These notes report only estimates from a machine-learned model of what the named methods would give, not calculations or measurements. Some random noise has been added.

For the defect in Si made by adding one C atom in an interstitial position to a vacant site bordered by two P in substitutional positions, the interstitial trapping energy (energy before capture minus energy after, neutral charge states throughout) at the ML-predicted HSE06 level of theory is 3.4 eV.
System: an interstitial Zn atom held at a vacant site bordered by one Se in substitutional positions in Ge; functional: ML-predicted HSE06; incremental binding energy (separate cluster and interstitial minus the combined complex, all neutral): 4.35 eV.
In ML-predicted r2SCAN+rVV10, the film-substrate work of separation (including relaxation, with the impurity remaining on the surface where it is more stable) associated with the Ni(111)/rutile-type RuO2(110) junction incorporating a sheet density of 3.8e14 S atoms per cm² (remark: this method has passed no lab check, and failed one on pairs that react) is about 1.4 J/m2.
Evaluating the pair binding energy for interstitial Zr immediately neighbouring the Nb interstitial in wurtzite ZnO (remark: all defects neutral) with ML-predicted HSE06 gives -0.7 eV.
Result for a complex of a single Sn atom replacing Ge and the Au_i defect at nearest-neighbour separation in SiGe (remark: all defects neutral), ML-predicted HSE06 level, pairwise binding energy: 0.27 eV.
For a single W interstitial at the junction of Ca5Ge3 and SiGe(001) (remark: an idealized interface), the ML-predicted r2SCAN segregation energy per atom (most stable interface position minus a position inside the semiconductor) is about -0.90 eV.
The table lists the ML-predicted HSE06 defect-pair binding energy for one H atom in an interstitial position immediately neighbouring a single Ta interstitial in BN (P63/mmc) (remark: all defects neutral) as 3.1 eV.
The predicted work of adhesion (energy per area to part the interface into relaxed surfaces, leaving the impurity where the energy is lower) for the Al(111)/VB(101) (CrB structure) junction incorporating a sheet density of 2.2e14 Al atoms per cm² (remark: this method has passed no lab check, and failed one on pairs that react), using ML-predicted r2SCAN+rVV10, is about 2.97 J/m2.
Next is a single Ca atom replacing Si immediately neighbouring the N interstitial in Si (Fd-3m) (remark: all defects neutral), where ML-predicted HSE06 puts the pair binding energy at 2.3 eV.
The predicted binding energy for the Ta interstitial in the first coordination shell of Na occupying one Ti site in rutile TiO2 (remark: all defects neutral), using ML-predicted HSE06, is 6.53 eV.
With ML-predicted r2SCAN, the interfacial segregation energy for the Zr interstitial located at the Si(111)/LaIr5 (relaxed from COD 1523280) boundary (remark: an idealized interface) is about -1.89 eV.
Note on an interstitial Li atom located at the Si(110)/Ir boundary (remark: an idealized interface): segregation energy per dopant atom with ML-predicted r2SCAN is -0.29 eV.
System: Ta2Si(112) (CuAl2 structure) coated with Au(111), with 1.00 ML of B at the boundary (remark: not checked against measurements); functional: ML-predicted r2SCAN; relaxed work of adhesion: about 2.01 J/m2.
For a system consisting of one Mo atom in place of a host Zr atom and the Na_i defect on neighbouring sites in monoclinic ZrO2, the ML-predicted HSE06 binding energy (neutral pair relative to its separate neutral parts, positive if bound) is 3.8 eV.
